# Output of a DFT surrogate for possibly hypothetical materials (not first-principles results)

Cs$_4$NiAgAs$_2$P (C2/m) by ML-r2SCAN+rVV10 => c$_V$(298 K) 0.24 J/(g K)
Ga2TeSe5S2 (P21/m) by ML-r2SCAN+rVV10 => c$_V$(298 K) 0.32 J/(g K)
C9H7NS4Zn (P21/c) by ML-r2SCAN+rVV10 => c$_V$(298 K) 0.82 J/(g K)
LiHoGeO$_4$ (I$\bar{4}$) by ML-r2SCAN => c$_V$(298 K) 0.42 J/(g K)
Y$_3$Ga$_3$TiS$_8$ (R$\bar{3}$m) by ML-r2SCAN+rVV10 => c$_V$(298 K) 0.44 J/(g K)
Rb$_2$SnP$_4$O$_{12}$ (I$\bar{4}$) by ML-r2SCAN => c$_V$(298 K) 0.52 J/(g K)
C26H22Br2N2O2 (P-1) by ML-r2SCAN => c$_V$(298 K) 0.87 J/(g K)
Th5Ag4 (P21/c) by ML-r2SCAN => c$_V$(298 K) 0.15 J/(g K)
CuPdAs$_2$O$_7$ (C2/c) by ML-r2SCAN => c$_V$(298 K) 0.46 J/(g K)
RbGa$_2$AgSb$_4$AsAu$_3$ (I$\bar{4}$) by ML-r2SCAN+rVV10 => c$_V$(298 K) 0.19 J/(g K)
Ca$_2$Ti$_7$O$_{16}$ (R$\bar{3}$) by ML-r2SCAN => c$_V$(298 K) 0.70 J/(g K)
Mn$_3$Fe$_2$Si$_3$ (P6$_3$/mcm) by ML-r2SCAN => c$_V$(298 K) 0.48 J/(g K)
Ag$_2$Sc$_2$HfTe$_6$ (P1) by ML-r2SCAN => c$_V$(298 K) 0.21 J/(g K)
ordered Ba$_{0.5}$Sr$_{1.5}$Au (C2/m) by ML-r2SCAN => c$_V$(298 K) 0.19 J/(g K)
SrCaZr2N4 (P4mm) by ML-r2SCAN => c$_V$(298 K) 0.44 J/(g K)
BaMoVO$_6$ (P312) by ML-r2SCAN => c$_V$(298 K) 0.45 J/(g K)
NbVSi (I4/mmm) by ML-r2SCAN => c$_V$(298 K) 0.38 J/(g K)
V2MoP6Pd3 (P1) by ML-r2SCAN => c$_V$(298 K) 0.37 J/(g K)
AlTl$_2$FeBr$_6$Cl$_6$ (P$\bar{3}$1c) by ML-r2SCAN+U+rVV10 => c$_V$(298 K) 0.32 J/(g K)
Na$_3$VSe$_4$ (I$\bar{4}$3m) by ML-r2SCAN => c$_V$(298 K) 0.44 J/(g K)
MgCaSc$_2$F$_{10}$ (I4/mmm) by ML-r2SCAN => c$_V$(298 K) 0.84 J/(g K)
K$_4$AsP$_3$Se$_9$S$_3$ (P1) by ML-r2SCAN => c$_V$(298 K) 0.41 J/(g K)
GaCoP (P$\bar{6}$2m) by ML-r2SCAN => c$_V$(298 K) 0.42 J/(g K)
ZrRh$_6$Ge$_6$ (P6/mmm) by ML-r2SCAN => c$_V$(298 K) 0.27 J/(g K)
MnAl2Bi6Sb2Te16 (R3m) by ML-r2SCAN+rVV10 => c$_V$(298 K) 0.18 J/(g K)
NaPdS2 (P63/mmc) by ML-r2SCAN => c$_V$(298 K) 0.48 J/(g K)
SrMgAl$_3$ (I$\bar{4}$m2) by ML-r2SCAN => c$_V$(298 K) 0.60 J/(g K)
Sr$_2$GaMoO$_6$ (P2$_1$/c) by ML-r2SCAN+U => c$_V$(298 K) 0.46 J/(g K)
Mg$_8$B$_5$N$_{10}$Br (Imma) by ML-r2SCAN => c$_V$(298 K) 0.83 J/(g K)
P2U2O9 (Cc) by ML-r2SCAN => c$_V$(298 K) 0.33 J/(g K)
RaLaAuSe3 (Cmcm) by ML-r2SCAN+rVV10 => c$_V$(298 K) 0.19 J/(g K)
Zn2Cd3Si3As10 (P21212) by ML-r2SCAN+rVV10 => c$_V$(298 K) 0.32 J/(g K)